Learned estimates of DFT results (not calculations)

Nb3P3Au2O18 (C2/c) / ML-r2SCAN / r2SCAN gap without the coupling 1.96 eV
C15H13BrO4 (P-1) / ML-r2SCAN / r2SCAN gap without the coupling 2.92 eV
SnMgSeS (Pmm2) / ML-r2SCAN / r2SCAN gap without the coupling 0.41 eV
Cs4Fr2S3Br12 (Pa-3) / ML-r2SCAN / r2SCAN gap without the coupling 2.26 eV
Rb2(SH)I (P21/m) / ML-r2SCAN / r2SCAN gap without the coupling 4.04 eV
Cr5Ca4Sr5Ba6N20 (Pmmn) / ML-r2SCAN / r2SCAN gap without the coupling 1.16 eV
In6AsP5 (C2/c) / ML-r2SCAN / r2SCAN gap without the coupling 0.68 eV
Sc2Mg2S2O3 (F222) / ML-r2SCAN / r2SCAN gap without the coupling 2.68 eV
Y2SrS4 (Pnma) / ML-r2SCAN / r2SCAN gap without the coupling 2.19 eV
KRb2Br5 (I4mm) / ML-r2SCAN / r2SCAN gap without the coupling 2.08 eV
C16H19ClO3 (P-1) / ML-r2SCAN / r2SCAN gap without the coupling 3.48 eV
Al2MgF4 (I4/mmm) / ML-r2SCAN / r2SCAN gap without the coupling 0.68 eV
CdTl2Br4 (Pbam) / ML-r2SCAN / r2SCAN gap without the coupling 2.75 eV
TlN2H6Cl (C2/c) / ML-r2SCAN / r2SCAN gap without the coupling 3.91 eV
Ag5Cs3F8 (R-3m) / ML-r2SCAN / r2SCAN gap without the coupling 1.38 eV
Cr3Tl3BrO12F2 (P63/mmc) / ML-r2SCAN / r2SCAN gap without the coupling 2.08 eV
Ra2BiNbO6 (C2/m) / ML-r2SCAN / r2SCAN gap without the coupling 2.57 eV
Pb2CuSi2O7 (P-421m) / ML-r2SCAN / r2SCAN gap without the coupling 1.37 eV
SnSc2O5 (Cmc21) / ML-r2SCAN / r2SCAN gap without the coupling 4.09 eV
KSb3Te9Pb4 (Cc) / ML-r2SCAN / r2SCAN gap without the coupling 0.73 eV
InSbS (C2/m) / ML-r2SCAN / r2SCAN gap without the coupling 1.13 eV
MgPbCs2F6 (Fm-3m) / ML-r2SCAN / r2SCAN gap without the coupling 5.68 eV
RbCsO (C2/m) / ML-r2SCAN / r2SCAN gap without the coupling 1.74 eV
Zn4OSe3 (P-43m) / ML-r2SCAN / r2SCAN gap without the coupling 0.79 eV